Rough figures, taken from calculations and perturbed at random

We ran approximate HSE06 on Ga_In with a neighbouring V_In with charge -3 in InP [F-43m] (zinc-blende) and found that its rate-limiting migration barrier (in all three dimensions) is 2.61 eV.
We ran approximate r2SCAN on the Fe interstitial with charge +2 in In2O3 [Ia-3] (bixbyite, unpaired electrons: 4) and found that its activation energy for migration (in all three dimensions) is 0.72 eV.
We ran approximate r2SCAN on interstitially diffusing Hf, q = +2 in rhombohedral LaAlO3 (unpaired electrons: 2) (remark: In HSE06 the form with 0 unpaired electrons is 0.05 eV lower, and its own barrier is 2.66 eV) and found that its energy barrier for diffusion (excluding formation) (in all three dimensions) is 2.06 eV.
When interstitial C in charge state -2 in Sc2O3 [Ia-3] (bixbyite) is calculated with approximate r2SCAN, the migration enthalpy (in all three dimensions) is 1.47 eV.
When interstitially diffusing Ge with charge +2 in BN (zinc-blende) is calculated with approximate r2SCAN, the long-range migration barrier (in all three dimensions) is 5.53 eV.
We ran approximate r2SCAN on Al_Pt–V_Pt pair in Pt (fcc) and found that its migration barrier (in all three dimensions) is 0.93 eV.
When substitutional Cu on the Mg sublattice diffusing with a Mg vacancy carrying total charge -2 in rock-salt MgO (unpaired electrons: 1) is calculated with approximate HSE06 (remark: The lowest form has the vacancy as far from the guest as the definition allows, so they may repel, and be kept together only by the definition), the migration barrier (in all three dimensions) is 1.79 eV.
We ran approximate r2SCAN on B_C–V_C pair in charge state +1 in SiC (4H) and found that its migration barrier (within the (0 0 1) plane) is 5.22 eV.
When the -4 state of substitutional Zn on the Ga sublattice diffusing with a Ga vacancy in GaP [F-43m] (zinc-blende) is calculated with approximate r2SCAN (remark: The guest and the vacancy have formal charges of one sign, so they may repel, and be kept together only by the definition), the migration barrier (in all three dimensions) is 2.46 eV.
When Mg migration by the interstitial mechanism in Si [Fd-3m] (diamond-cubic, charge +2) is calculated with approximate r2SCAN, the migration barrier (in all three dimensions) is 0.82 eV.
We ran approximate HSE06 on mobile interstitial H [-1] in diamond and found that its migration energy (in all three dimensions) is 2.91 eV.
We ran approximate r2SCAN on the -1 state of In_Zn bound to a nearest-neighbour Zn vacancy in ZnS [F-43m] (zinc-blende) and found that its diffusion barrier (in all three dimensions) is 1.28 eV.
When Pt(i) in the +1 charge state in InGaAs2 [P-4m2] (ordered zinc-blende, unpaired electrons: 1) is calculated with approximate r2SCAN (remark: The search reached its limit of time before it had tried every likely hop, so a lower path is likelier than usual), the migration energy (at least along [1 -1 0]) is 1.14 eV.
When Ta atom at an interstitial site with charge +5 in Hf0.5Zr0.5O2 in hafnia's polar orthorhombic form, with Hf and Zr in alternate (001) planes is calculated with approximate HSE06 (remark: The r2SCAN search in the smaller supercell gave a path whose top lies 0.3 eV above this path's highest saddle in that same cell; r2SCAN's barrier changed by -0.65 eV from the smaller supercell to the larger, so it may not be converged in the cell's size), the kinetic barrier to long-range diffusion (along [1 0 -1]) is 1.94 eV.
We ran approximate r2SCAN on migration of interstitial F in Ru [P63/mmc] (hcp) and found that its migration barrier (along [0 0 1]) is 0.72 eV.